Estimated by a model fitted to DFT

We ran surrogate r2SCAN+rVV10 on Pm-3n Mo3Si(111) on I41md NbAs(101) and found that its work of separation is 3.71 J m⁻².
When Os(0001)/MgTiO3(0001) is calculated with surrogate r2SCAN+rVV10 (remark: this method failed a lab check: a work of adhesion's change between two substrates), the work of separation is 0.91 J m⁻².
We ran surrogate r2SCAN+rVV10 on orthorhombic RuB2(001)/orthorhombic Cu2SnTe3(010) and found that its work of separation is 1.88 J m⁻².
We ran surrogate r2SCAN+rVV10 on rhombohedral NiS(10-11)/trigonal Tm2O2S(0001) (remark: this method failed a lab check: work of separation) and found that its work of separation is 0.79 J m⁻².
When I4/mmm Gd2BiO2(103) on P63/mmc Sc2O2S(0001) is calculated with surrogate r2SCAN+rVV10 (remark: this method failed a lab check: work of separation), the work of separation is 0.96 J m⁻².
When tetragonal BaNb4O6(001)/cubic SnTe(100) is calculated with surrogate r2SCAN+rVV10 (remark: this method failed a lab check: work of separation), the work of separation is 0.77 J m⁻².
When Pm-3m Sc3InN(111) on Fd-3m TiW(100) [bcc (100)] is calculated with surrogate r2SCAN+rVV10, the work of separation is 3.11 J m⁻².
We ran surrogate r2SCAN+rVV10 on rhombohedral Bi(0001)/TiO2(110) [P4_2/mnm] (remark: this method failed a lab check: work of separation) and found that its work of separation is 0.37 J m⁻².
We ran surrogate r2SCAN+rVV10 on tetragonal IrO2(101)/hexagonal WN(10-12) and found that its work of separation is 4.95 J m⁻².
We ran surrogate r2SCAN+rVV10 on cubic ThP(100)/tetragonal ZnSiAs2(110) (remark: this method failed a lab check: work of separation) and found that its work of separation is 1.25 J m⁻².
We ran surrogate r2SCAN+rVV10 on cubic VIr3(100)/tetragonal Y2BiO2(101) and found that its work of separation is 2.46 J m⁻².
We ran surrogate r2SCAN+rVV10 on rhombohedral CrI3(0001)/orthorhombic SrY2O4(100) and found that its work of separation is 0.35 J m⁻².
We ran surrogate r2SCAN+rVV10 on cubic LaCd(100)/tetragonal V3B2(201) and found that its work of separation is 2.74 J m⁻².
We ran surrogate r2SCAN+rVV10 on tetragonal Tb2O2Te(101)/TiO2(110) [P4_2/mnm] and found that its work of separation is 1.24 J m⁻².
When tetragonal Cs2HgO2(110)/cubic GaAs(110) is calculated with surrogate r2SCAN+rVV10, the work of separation is 0.42 J m⁻².
We ran surrogate r2SCAN+rVV10 on hexagonal V2AlC(0001)/cubic TmIn3(110) and found that its work of separation is 3.12 J m⁻².
We ran surrogate r2SCAN+rVV10 on trigonal Se(10-10)/cubic PbS(100) and found that its work of separation is 0.38 J m⁻².
We ran surrogate r2SCAN+rVV10 on P-3m1 Ta2C(01-11) on P63/mmc Ho(10-11) and found that its work of separation is 3.09 J m⁻².
We ran surrogate r2SCAN+rVV10 on tetragonal Zr2Si(101)/tetragonal WSi2(101) and found that its work of separation is 3.75 J m⁻².
When hexagonal Ru(0001)/orthorhombic Ag2BaSnSe4(001) is calculated with surrogate r2SCAN+rVV10 (remark: this method failed a lab check: work of separation), the work of separation is 2.14 J m⁻².
We ran surrogate r2SCAN+rVV10 on Ag(001)/YTaO4(010) (remark: this method failed a lab check: a work of adhesion's change between two substrates) and found that its work of separation is 0.63 J m⁻².
We ran surrogate r2SCAN+rVV10 on orthorhombic TiB(101)/hexagonal La(0001) and found that its work of separation is 2.86 J m⁻².
We ran surrogate r2SCAN+rVV10 on rhombohedral Y2C(0001)/cubic Co2MnSi(110) and found that its work of separation is 3.15 J m⁻².
When hexagonal Ti5Si3(0001)/trigonal BaMg2Bi2(0001) is calculated with surrogate r2SCAN+rVV10 (remark: this method failed a lab check: work of separation), the work of separation is 1.67 J m⁻².